Neural-network predictions for possibly hypothetical materials (not simulated directly):

Compound & Functional & Grain boundary segregation free energy [eV] \\
\hline
Bi solute in Cu at 500 K & ML-r2SCAN & -1.04 \\
Zr solute in Ti at 750 K & ML-r2SCAN & -0.16 \\